Surrogate-model predictions

Task: estimate the ML-estimated r2SCAN+rVV10 result for Fm-3m Ag(100) on Pnnm CuSe2(101).
Answer: work of separation (WoS) 1.29 J m-2

Q: What does ML-estimated r2SCAN+rVV10 give for Fm-3m Cu(110) on F-43m ErNiSb(110) (remark: this method failed a lab check: work of separation)?
A: The work of separation (WoS) is 2.66 J m-2.

Q: What does ML-estimated r2SCAN+rVV10 give for a platinum (110)/titanium trialuminide (112) junction?
A: The work of separation (WoS) is 4.83 J m-2.

Task: estimate the ML-estimated r2SCAN+rVV10 result for a NbRh$_3$ (100)/cubic tantalum nitride (100) junction.
Answer: work of separation (WoS) 3.79 J m-2

Task: estimate the ML-estimated r2SCAN+rVV10 result for a Sr$_3$Sn$_2$O$_7$ (100)/palladium disulfide (001) junction.
Answer: work of separation (WoS) 0.55 J m-2

Q: What does ML-estimated r2SCAN+rVV10 give for Fm-3m Co(111) on Pmmn Cu3Sn(100)?
A: The work of separation (WoS) is 3.08 J m-2.

Task: estimate the ML-estimated r2SCAN+rVV10 result for a ThNi$_2$ (10$\bar{1}$0)/niobium-tin (110) junction.
Answer: work of separation (WoS) 5.23 J m-2

Q: What does ML-estimated r2SCAN+rVV10 give for P63/mmc Mg(0001) on F-43m HfPdSn(110) (remark: this method failed a lab check: work of separation)?
A: The work of separation (WoS) is 2.04 J m-2.

Q: What does ML-estimated r2SCAN+rVV10 give for an indium bismuthide (001)/FeAl$_6$ (111) junction?
A: The work of separation (WoS) is 0.91 J m-2.

Task: estimate the ML-estimated r2SCAN+rVV10 result for a vanadium (110)/cesium tellurium bromide (111) junction (remark: this method failed a lab check: work of separation).
Answer: work of separation (WoS) 1.55 J m-2

Task: estimate the ML-estimated r2SCAN+rVV10 result for Fd-3m SrPd2(100) on Pm-3m KTaO3(110) (remark: this method failed a lab check: work of separation).
Answer: work of separation (WoS) 1.26 J m-2

Q: What does ML-estimated r2SCAN+rVV10 give for a Hf$_3$AlN (010)/chromium monoboride (021) junction?
A: The work of separation (WoS) is 6.09 J m-2.

Task: estimate the ML-estimated r2SCAN+rVV10 result for a titanium monoboride (001)/LaMg (100) junction.
Answer: work of separation (WoS) 3.05 J m-2

Q: What does ML-estimated r2SCAN+rVV10 give for a ruthenium dioxide (110)/LuMg (111) junction?
A: The work of separation (WoS) is 5.26 J m-2.

Task: estimate the ML-estimated r2SCAN+rVV10 result for the interface between Pt$_3$Sn (111) and molybdenum monocarbide (10$\bar{1}$1) (tungsten carbide type) (remark: this method has passed no lab check, and failed one on pairs that react).
Answer: interfacial cleavage energy 3.37 J m-2

Task: estimate the ML-estimated r2SCAN+rVV10 result for a thorium diselenide (001)/Sr$_3$As$_4$ (010) junction.
Answer: work of separation (WoS) 1 J m-2

Task: estimate the ML-estimated r2SCAN+rVV10 result for the interface between antimony (0001) and zinc fluoride (110) (rutile type) (remark: this method failed a lab check: a work of adhesion's change between two substrates).
Answer: interfacial cleavage energy 0.33 J m-2

Task: estimate the ML-estimated r2SCAN+rVV10 result for a PdCoO$_2$ (01$\bar{1}$2)/silicon triboride (010) junction (remark: this method failed a lab check: work of separation).
Answer: work of separation (WoS) 2.34 J m-2

Q: What does ML-estimated r2SCAN+rVV10 give for Fm-3m Ir(110) on Pm-3m Sr3SnO(100)?
A: The work of separation (WoS) is 2.98 J m-2.

Task: estimate the ML-estimated r2SCAN+rVV10 result for a lanthanum oxytelluride (103)/cuprous oxide (110) junction.
Answer: work of separation (WoS) 1.6 J m-2

Q: What does ML-estimated r2SCAN+rVV10 give for a titanium hydride (112)/gold (110) junction?
A: The work of separation (WoS) is 2.13 J m-2.

Task: estimate the ML-estimated r2SCAN+rVV10 result for a NbGa$_3$ (001)/LaCuO$_2$ (01$\bar{1}$2) junction (remark: this method failed a lab check: work of separation).
Answer: work of separation (WoS) 1.24 J m-2

Task: estimate the ML-estimated r2SCAN+rVV10 result for P-3m1 Hf2N2S(0001) on Cmcm CaSO4(100).
Answer: work of separation (WoS) 0.77 J m-2

Task: estimate the ML-estimated r2SCAN+rVV10 result for a tantalum nitride (11$\bar{2}$0) (P$\bar{6}$2m)/ditantalum boride (001) junction.
Answer: work of separation (WoS) 4.84 J m-2

Q: What does ML-estimated r2SCAN+rVV10 give for a RbDyO$_2$ (10$\bar{1}$4)/bismuth oxyselenide (101) junction?
A: The work of separation (WoS) is 0.75 J m-2.

Task: estimate the ML-estimated r2SCAN+rVV10 result for a potassium (111)/CoPt (100) junction.
Answer: work of separation (WoS) 1.84 J m-2

Q: What does ML-estimated r2SCAN+rVV10 give for an iridium monosilicide (101)/lanthanum monosulfide (100) junction?
A: The work of separation (WoS) is 2.23 J m-2.

Q: What does ML-estimated r2SCAN+rVV10 give for a cobalt monosilicide (100)/Ca$_3$SnO (100) junction (remark: this method failed a lab check: work of separation)?
A: The work of separation (WoS) is 1.34 J m-2.

Task: estimate the ML-estimated r2SCAN+rVV10 result for a RbNdS$_2$ (0001)/aluminum arsenide (111)A junction.
Answer: work of separation (WoS) 0.31 J m-2

Q: What does ML-estimated r2SCAN+rVV10 give for a scandium antimonide (100)/LaRh$_2$ (100) junction?
A: The work of separation (WoS) is 2.14 J m-2.

Q: What does ML-estimated r2SCAN+rVV10 give for I41/amd MoB(001) on Im-3m Fe(100)?
A: The work of separation (WoS) is 4.91 J m-2.

Task: estimate the ML-estimated r2SCAN+rVV10 result for a KLaO$_2$ (10$\bar{1}$4)/rubidium tetrafluoroaluminate (001) junction.
Answer: work of separation (WoS) 0.31 J m-2